The ML-estimated band gap associated with BBiO2S is 2.24 electron volts.
The ML-estimated point of fusion associated with NiIn2Se3I is 842 K.
The ML-estimated band gap associated with BrNPbSSn is 1.64 electron volts.
The ML-estimated band gap associated with trigonal In2Se4V [P-3m1] is 0.96 electron volts.
The ML-estimated isotropic shear modulus associated with Ia-3d Mg3In2Si3O12 is 74 gigapascals.
The ML-estimated static dielectric constant associated with Mn2NdO18S5Sc is 7.4.
The ML-estimated elastic stiffness constant C44 associated with CaSn2.8In0.2 is 20.5 GPa.
The ML-estimated highest phonon frequency associated with HgMo2S4Si is 610 cm-1.
The ML-estimated isotropic shear modulus associated with Ga3InSb4 is 29.4 gigapascals.
The ML-estimated coefficient of thermal conductivity associated with monoclinic N2O7RbSc (P2_1) is 1.7 W/(m K).
The ML-estimated band gap associated with Ca2Mn2O7 is 1.52 electron volts.
The ML-estimated bulk modulus K associated with K0.9Pd0.1 is 6.6 GPa.
The ML-estimated refractive index associated with AgBr3Rb2 is 1.71.
The ML-estimated band gap associated with CdCo2Cr4S4Se6 is 1.15 electron volts.
The ML-estimated band gap associated with Sn0.81Ge0.2Te is 0.30 electron volts.
The ML-estimated bulk modulus K associated with In5PrRu is 67 GPa.